However they are worded, all statements below give machine-learned estimates of the named method's results, not calculations or measurements. Some random noise has been added.

If ML-predicted r2SCAN is used for the Hf_i defect at an interface site in the amorphous Al2Hf2O7/Si(001) stack (remark: an idealized interface; a learned potential made the glass), the resulting best-site segregation energy (interface minus semiconductor interior) is about -1.8 eV.
The ML-predicted r2SCAN data give the segregation energy (final minus initial energy as the dopant leaves the semiconductor interior for the best interface site) for the B-on-Si substitution in the interfacial region of ScPd2Ga/Si(001) (remark: an idealized interface) as about -0.62 eV.
For Zr at an interstitial site at the junction of Mg (hcp) and Si(111) (remark: an idealized interface), we find the ML-predicted r2SCAN solute segregation energy (energy with the dopant at its preferred interface site less that with it in the semiconductor) to be about -1.3 eV.
For an interstitial Al atom at the Cd/Si(110) interface (remark: an idealized interface), we find the ML-predicted r2SCAN dopant segregation energy (best interface site relative to the semiconductor interior, negative if the interface is preferred) to be -2.1 eV.
For the energy of segregation (dopant at the optimal interface site minus dopant in the semiconductor) of HfC on Ge(111) with the Mg-on-Ge substitution at the interface (remark: an idealized interface), ML-predicted r2SCAN yields -1.9 eV.
Note on a single C atom replacing Ge at the interface that Ge(110) forms with YIr2 (remark: an idealized interface): dopant segregation energy with ML-predicted r2SCAN is 0.0 eV.
Using ML-predicted r2SCAN, we find that the dopant segregation energy (positive if the dopant prefers the semiconductor interior to every interface site) for substitutional P on the Si site at the interface of Nb on SiGe(001) (remark: an idealized interface) is -1.35 eV.
Method: ML-predicted r2SCAN; property: segregation energy per dopant atom; structure: Mg on a host lattice site at the buried interface of Au-covered Ge(110) (remark: an idealized interface); value: -2.47 eV.
The ML-predicted r2SCAN prediction for the segregation energy (energy change on moving the dopant from inside the semiconductor to its most stable interface site) of Sb at a site normally held by Si at the interface of NbCrN on Si(001) (remark: an idealized interface) is -0.8 eV.
Modelling In at a site normally held by Si at the boundary between Si(110) and a film of Os (remark: an idealized interface) with ML-predicted r2SCAN, one finds that the segregation energy (minimum dopant energy over interface sites minus its energy within the semiconductor) is -1.0 eV.
ML-predicted r2SCAN | an interface between GdSi and Ge(110) containing one Cl atom in an interstitial position (remark: an idealized interface) | segregation energy (minimum dopant energy over interface sites minus its energy within the semiconductor) | -5.29 eV
Note on a substitutional Sb atom at an interface site in the Ta5Si3/SiGe(001) stack (remark: an idealized interface): segregation energy (best interface site versus semiconductor bulk, negative values favour pile-up) with ML-predicted r2SCAN is about -0.9 eV.
